Output of a DFT surrogate for possibly hypothetical materials (not calculations)

Compound	Symmetry	Method	Remark	Result
(21-31) rhombohedral CsRbSrMnI6 surface	R3	ML-r2SCAN+rVV10	-	surface energy γ 0.24 J/m2
Au(111) in contact with KBr(110) (rock salt structure)	-	ML-r2SCAN+rVV10 with HSE06 band edges	-	E_c − E_F at the interface 3.06 eV
junction between In0.0625Al0.9375As0.5P0.5 and ZnSe grown on GaAs(110)	-	ML-HSE06 + SOC	this method failed a lab check	E_v(In0.0625Al0.9375As0.5P0.5) - E_v(ZnSe) 0.38 eV
amorphous Hf78Nb22 oxide	-	ML-r2SCAN with HSE06's shift	a learned potential made the glass; this method failed a lab check	estimated Tauc gap 4.38 eV